CuAlGeS4 (I-4), V on Cu's site, in the growth that favours it most | ML-r²SCAN with HSE06 band edges (remark: further charges may be stable) | formation energy with Fermi level in mid gap 1.9 eV
orthorhombic AsCsS (Pnna), cesium vacancy | ML-HSE06 (remark: further charges may be stable) | transition level above valence band (0/-1) 0.4 eV
Mg0.44Hf0.36Al0.2O1.46 glass | ML-r2SCAN (remark: a learned potential made the glass) | static dielectric constant 14
interface of β-Al0.75In0.25GaO3 with β-(Al0.75In0.25)2O3, coherently strained to (−201)-oriented β-In0.5Ga1.5O3 | an ML model of a dielectric-dependent hybrid + SOC (remark: this method failed a lab check) | electron barrier from the first layer into the second 0.5 eV
PdSi/6H-SiC(000-1) interface | ML-r2SCAN | interface energy 1.6 J/m²
Te0.46Nb0.45Ti0.09O2.23 glass | ML-r²SCAN+rVV10 (remark: a learned potential made the glass) | density 4.9 g/cm³
Ba6Zr5TiO18 (C2/m) | ML-r2SCAN | static dielectric constant 94
Nb(110)/single-layer WSi2N4 junction | ML-r²SCAN+rVV10 with HSE06 band edges (remark: this method failed a lab check) | electron barrier 0.5 eV
V3Cd on amorphous SiO2 | ML-r2SCAN (remark: a learned potential made the glass; this method failed a lab check) | effective work function 3.8 eV
amorphous Sb35Ge14S29Se22 | ML-r²SCAN with HSE06's shift (remark: a learned potential made the glass; this method failed a lab check) | predicted Tauc gap 1.1 eV
cubic CaHg3Se4 (P-43m) | ML-HSE06 | predicted band gap 0.9 eV
monoclinic Ge2O6Pb(001) (C2) | ML-r2SCAN | ionization energy 8.1 eV